Rough figures, taken from calculations and perturbed at random

1. monoclinic HfO2, substitutional Mg on the Hf site adjacent to the V_O defect: approximate HSE06 binding energy (positive if they attract) (Mg_Hf(-2) + v_O(+2) → Mg_Hf–v_O(0)) 1.83 eV